Machine-learned estimates follow: all values approximate what the named method would give, and none is a calculation or measurement. Some random noise has been added.

The table lists the estimated HSE06 hybrid DFT pair binding energy for neutral defects (energy cost of separating the pair) for a C_O-S_O pair in B4 ZnO as 0.0 eV.
We report the estimated HSE06 hybrid DFT binding energy (positive if they attract) (between neutral defects) for the Va_{Ca}–Bi_{Ca} pair in cubic calcium fluoride as 6.1 eV.
For a Co atom occupying a Ga lattice site neighboring the vanadium interstitial in CuAu-I ordered In0.5Ga0.5As (compositionally ordered alloy), we find the estimated HSE06 hybrid DFT binding energy (positive = bound) for neutral pair from neutral constituents to be 1.9 eV.
Within the estimated HSE06 hybrid DFT approximation, the association energy (energy released on pairing, with all species neutral) for the 1NN complex of a single Cr atom replacing W with an adsorbed O atom in ML WS2 takes the value 0.92 eV.
For Mo on Ga's site next to Zr on Ga's site in zinc-blende GaP (F-43m), the pair binding energy for neutral defects (> 0 is attractive) at the estimated HSE06 hybrid DFT level of theory is about 0.3 eV.
With the estimated HSE06 hybrid DFT functional, the pair binding energy (neutral defects, > 0 is attractive) for a complex of a Si dopant on a Ga site and Pd at an interstitial site (Si_Ga–Pd_i) in zinc-blende GaP (F-43m, No. 216) works out to 0.29 eV.
